Machine-learning estimates, not calculations

titanium disilicide (010) (Cmcm)/indium arsenide (110) interface; ML-predicted r2SCAN+rVV10 (remark: this method failed a lab check: work of separation); work of separation 1.58 J/m²
SrMg(110)/germanium(110) interface; ML-predicted r2SCAN+rVV10 (remark: this method failed a lab check: work of separation); work of separation 2.29 J/m²
yttrium monosilicide (010)/1T'-MoTe<sub>2</sub>(001) interface; ML-predicted r2SCAN+rVV10; work of separation 1.28 J/m²
hexagonal cobalt(10-10)/calcium carbonate (10-14) interface; ML-predicted r2SCAN+rVV10 (remark: this method failed a lab check: work of separation); work of separation 1.16 J/m²